Surrogate-model predictions for known or invented materials (not calculations).

| formula | space group | functional | effective mass of electrons [m_e] |
|---|---|---|---|
| trigonal Os₂RbK₃O₈ | P3̄m1 | ML-r2SCAN meta-GGA | 9.8 |
| C10H14B2I4N2O4Mg | P-1 | ML-r2SCAN+rVV10 | 5.6 |
| ScHf3N5 | Cm | ML-r2SCAN meta-GGA | 0.58 |
| monoclinic CdKSbTe₃ | P2₁/m | ML-r2SCAN+rVV10 | 0.272 |
| monoclinic CuGeO₄ | P2/c | ML-r2SCAN+U | 2.02 |
| monoclinic Ba₂RbP₅O₁₅ | Pc | ML-r2SCAN meta-GGA | 0.54 |
| trigonal Nb₂BeSr₃O₉ | P3̄m1 | ML-r2SCAN meta-GGA | 0.82 |
| monoclinic NaS₃O₉ | Cc | ML-r2SCAN meta-GGA | 25.9 |